Machine-learning estimates, not calculations

cubic LaPd3(111)/rhombohedral SnSb2Te4(0001) | ML-estimated r2SCAN+rVV10 (remark: this method failed a lab check: work of separation) | ideal work of separation: 1.32 J m-2
hexagonal BaAgP(0001)/hexagonal Li3As(10-10) | ML-estimated r2SCAN+rVV10 | ideal work of separation: 0.95 J m-2
rhombohedral ScBO3(10-11)/rhombohedral Ga2O3(01-12) | ML-estimated r2SCAN+rVV10 | ideal work of separation: 1.32 J m-2
hexagonal Cd(0001)/rhombohedral Ca2AsI(10-11) | ML-estimated r2SCAN+rVV10 (remark: this method failed a lab check: work of separation) | ideal work of separation: 0.52 J m-2
tetragonal Ni3P(110)/tetragonal CdZnTe2(100) [zincblende (110)] | ML-estimated r2SCAN+rVV10 (remark: this method failed a lab check: work of separation) | ideal work of separation: 1.01 J m-2
hexagonal Ti2AlC(0001)/tetragonal Cu2ZnGeS4(103) | ML-estimated r2SCAN+rVV10 (remark: this method failed a lab check: work of separation) | ideal work of separation: 3.63 J m-2
cubic ThTe(100)/cubic YMg(110) | ML-estimated r2SCAN+rVV10 | ideal work of separation: 2.06 J m-2
tetragonal Hf3Ge(100)/cubic ErMg(100) | ML-estimated r2SCAN+rVV10 | ideal work of separation: 2.91 J m-2
HfO2(100) [Pca21]/cubic Cs2PtCl6(100) | ML-estimated r2SCAN+rVV10 | ideal work of separation: 0.28 J m-2
hexagonal NdGa2(10-11)/orthorhombic Ir2Si(100) | ML-estimated r2SCAN+rVV10 | ideal work of separation: 3.89 J m-2
Pm-3m NbRh3(110) on Pm-3m NbIr3(110) | ML-estimated r2SCAN+rVV10 | ideal work of separation: 7.15 J m-2
trigonal Ti6O(10-10)/cubic Cu(100) | ML-estimated r2SCAN+rVV10 | ideal work of separation: 3.6 J m-2